## niobium (Nb), Si in dilute solid solution
ML-r2SCAN results
solution energy referenced to the solute's elemental chemical potential: -1.10 eV